{"compound": "rhombohedral CaGe3Cl8", "space_group": "R-3m", "method": "ML-r2SCAN + spin-orbit coupling", "spin splitting of the conduction band [meV]": 0.0}
{"compound": "Cs2K3AtO6", "space_group": "C2/m", "method": "ML-r2SCAN + spin-orbit coupling", "spin splitting of the conduction band [meV]": 0.0}
{"compound": "rhombohedral Ge3Ir2O3", "space_group": "R-3", "method": "ML-r2SCAN + spin-orbit coupling", "spin splitting of the conduction band [meV]": 0.0}
{"compound": "tetragonal Cs4SbBr5", "space_group": "I4", "method": "ML-r2SCAN + spin-orbit coupling", "spin splitting of the conduction band [meV]": 0.1}
{"compound": "trigonal Ta3SeIBr6", "space_group": "P3m1", "method": "ML-r2SCAN + spin-orbit coupling", "spin splitting of the conduction band [meV]": 14.0}
{"compound": "monoclinic Cs3RbAg2As2", "space_group": "Pm", "method": "ML-r2SCAN + spin-orbit coupling", "spin splitting of the conduction band [meV]": 0.0}
{"compound": "Li2MnCr2O8", "space_group": "P-4", "method": "ML-r2SCAN + spin-orbit coupling", "spin splitting of the conduction band [meV]": 0.0}
{"compound": "rhombohedral Ag3Bi3ZrTe8", "space_group": "R-3m", "method": "ML-r2SCAN + spin-orbit coupling", "spin splitting of the conduction band [meV]": 0.0}
{"compound": "Co4Se3I2", "space_group": "C2/m", "method": "ML-r2SCAN + spin-orbit coupling", "spin splitting of the conduction band [meV]": 0.0}
{"compound": "orthorhombic Na2SnTe4", "space_group": "Pnma", "method": "ML-r2SCAN + spin-orbit coupling", "spin splitting of the conduction band [meV]": 0.0}
{"compound": "cubic Sr2YSbO6", "space_group": "Fm-3m", "method": "ML-r2SCAN + spin-orbit coupling", "spin splitting of the conduction band [meV]": 0.0}
{"compound": "PrCu3Te3", "space_group": "P-31m", "method": "ML-r2SCAN + spin-orbit coupling", "spin splitting of the conduction band [meV]": 0.0}
{"compound": "monoclinic N8H6S2", "space_group": "P21/c", "method": "ML-r2SCAN + spin-orbit coupling", "spin splitting of the conduction band [meV]": 0.0}
{"compound": "hexagonal K2Mg2AsP", "space_group": "P-6m2", "method": "ML-r2SCAN + spin-orbit coupling", "spin splitting of the conduction band [meV]": 0.0}
{"compound": "Ra2RhSbO6", "space_group": "Fm-3m", "method": "ML-r2SCAN + spin-orbit coupling", "spin splitting of the conduction band [meV]": 0.0}
{"compound": "rhombohedral Tl2SrBe2F8", "space_group": "R-3m", "method": "ML-r2SCAN + spin-orbit coupling", "spin splitting of the conduction band [meV]": 0.0}